Task: estimate the ML-r2SCAN+rVV10 result for Fm-3m Au(100) on F-43m GaSb(100) (remark: this method failed a lab check).
Answer: work of separation 1.84 J/m²

Q: What does ML-r2SCAN+rVV10 give for LiGa(111)/molybdenum diselenide (0001) (remark: this method failed a lab check)?
A: The work of separation is 0.50 J/m².

Task: estimate the ML-r2SCAN+rVV10 result for R-3m Sb2Te2Se(0001) on P-43m Cu3NbSe4(110) (remark: this method failed a lab check).
Answer: work of separation 0.44 J/m²

Q: What does ML-r2SCAN+rVV10 give for Pm-3m KZnF3(100) on Pnma Sb2Se3(100) (remark: this method failed a lab check)?
A: The work of separation is 0.38 J/m².

Q: What does ML-r2SCAN+rVV10 give for LaZn₅(0001)/aluminum nitride (112̄0) (remark: this method failed a lab check)?
A: The work of separation is 1.81 J/m².

Task: estimate the ML-r2SCAN+rVV10 result for bismuth(011̄2)/barium sulfide (100) (remark: this method failed a lab check).
Answer: work of separation 0.38 J/m²

Q: What does ML-r2SCAN+rVV10 give for scandium(III) sulfide (001)/perovskite calcium stannate (100), coincidence cell 2 (remark: this method failed a lab check)?
A: The work of separation is 1.38 J/m².

Q: What does ML-r2SCAN+rVV10 give for Pd₃Te₂(010)/K₂PtS₂(011) (remark: this method failed a lab check)?
A: The work of separation is 0.76 J/m².

Q: What does ML-r2SCAN+rVV10 give for Fm-3m Au(111) on Cmcm SnSe(010) (remark: this method failed a lab check)?
A: The work of separation is 0.91 J/m².

Q: What does ML-r2SCAN+rVV10 give for hafnium(0001)/MnIr(101) (remark: this method failed a lab check)?
A: The work of separation is 5.05 J/m².

Task: estimate the ML-r2SCAN+rVV10 result for I4/mcm Mo5Si3(101) on Cmcm YGe(001), fit 3 (remark: this method failed a lab check).
Answer: work of separation 2.85 J/m²

Q: What does ML-r2SCAN+rVV10 give for P42/mnm MnF2(110) on Cmce P(010) (remark: this method failed a lab check)?
A: The work of separation is 0.32 J/m².